Approximate values from a learned model

| Formula | Space group | System | Theory | Result |
|---|---|---|---|---|
| Au2Se3 | P1, no. 1 | carriers: both | ML-HSE06 with spin-orbit coupling where it matters, averaged at 300 K, over all directions | avg. mh* at the HSE06 level 0.65 mₑ |
| K4Ni3F10 | I4/mmm, no. 139 | - | ML-r2SCAN+U | effective mass (holes) 15.8 mₑ |
| GeSe | Pmmn, no. 59 | - | ML-r2SCAN+rVV10 | effective mass (holes) 0.142 mₑ |
| K2GeBi3F19 | P-1, no. 2 | - | ML-r2SCAN | effective mass (holes) 11.2 mₑ |
| Ba4Ge4As7P3 | C2, no. 5 | - | ML-r2SCAN+rVV10 | effective mass (holes) 0.80 mₑ |
| InErO3 | P-1, no. 2 | - | ML-r2SCAN+rVV10 | effective mass (holes) 2.77 mₑ |
| In2(C3H2O6)3·6H2O | R32, no. 155 | - | ML-r2SCAN+rVV10 | effective mass (holes) 7.1 mₑ |
| La(HF)(BF4)2F | P2_1/m, no. 11 | - | ML-r2SCAN | effective mass (holes) 11.4 mₑ |
| TiNb5V6O22 | P-1 | - | ML-r2SCAN+U | effective mass (holes) 8.8 mₑ |
| Bi2Se2Te | R3m, no. 160 | - | ML-HSE06 + spin-orbit coupling | effective mass (holes) 0.39 mₑ |
| Li2BiTaO6 | Pc, no. 7 | - | ML-r2SCAN+rVV10 | effective mass (holes) 4.1 mₑ |
| KRbPuCl6 | P-31c, no. 163 | - | ML-r2SCAN+rVV10 | effective mass (holes) 19.0 mₑ |
| K3SbSe4 | P-1, no. 2 | - | ML-r2SCAN+rVV10 | effective mass (holes) 2.55 mₑ |
| C8H15N5O8 | P-1, no. 2 | - | ML-r2SCAN+rVV10 | effective mass (holes) 14.0 mₑ |
| Sr2V2O7 | Cmcm, no. 63 | - | ML-r2SCAN | effective mass (holes) 3.9 mₑ |
| K2BiNpO6 | Fm-3m, no. 225 | - | ML-r2SCAN | effective mass (holes) 1.35 mₑ |
| SrP2O6 | P-31m, no. 162 | - | ML-r2SCAN, averaged at 300 K, over all directions | avg. mh* 3.5 mₑ |
| RbYCdSiSe4 | P21/m | - | ML-r2SCAN+rVV10 | effective mass (holes) 1.11 mₑ |
| C6H18P2O6S2Hg | R3, no. 146 | - | ML-r2SCAN+rVV10 | effective mass (holes) 8.1 mₑ |
| CsTl2AlF6 | R-3m, no. 166 | - | ML-r2SCAN | effective mass (holes) 3.3 mₑ |
| MgCdSe2 | P42/m | - | ML-r2SCAN+rVV10 | effective mass (holes) 1.32 mₑ |
| CsFeInI6 | C2, no. 5 | - | ML-r2SCAN+U+rVV10 | effective mass (holes) 7.5 mₑ |
| Ac2Te2O7 | Fd-3m, no. 227 | - | ML-r2SCAN | effective mass (holes) 0.92 mₑ |
| BaPa2S6 | P4_12_12, no. 92 | - | ML-r2SCAN+rVV10 | effective mass (holes) 1.31 mₑ |
| Na14Cd3Sb4O20 | P1, no. 1 | - | ML-r2SCAN | effective mass (holes) 11.7 mₑ |
| Ga8Se9 | Aea2, no. 41 | - | ML-r2SCAN+rVV10 | effective mass (holes) 0.71 mₑ |
| BaAg2F8 | P1, no. 1 | - | ML-r2SCAN | effective mass (holes) 10.1 mₑ |
| Cu2ScAlO4 | Pbcn, no. 60 | - | ML-r2SCAN | effective mass (holes) 3.23 mₑ |
| Cu2HgO4 | I4_1/amd, no. 141 | - | ML-r2SCAN | effective mass (holes) 2.77 mₑ |
| Si12H12LiO12Co | P2/c, no. 13 | - | ML-r2SCAN+rVV10 | effective mass (holes) 3.9 mₑ |
| AgCdZnAlTe4 | I-4 | - | ML-r2SCAN+rVV10 | effective mass (holes) 0.59 mₑ |
| Ra2NiUO6 | Fm-3m, no. 225 | - | ML-r2SCAN+U | effective mass (holes) 2.40 mₑ |